Crystal	Space group	Functional	Estimated energy gap [eV]
Y3Po2	No. 166	ML-r2SCAN+rVV10	0.00
BaCu6Se8	No. 200	ML-r²SCAN	0.00
Ca3BiAg2	No. 65	ML-r²SCAN	0.00
Al2Ga4Sb3Cl21O3	P-1	ML-r2SCAN+rVV10	3.98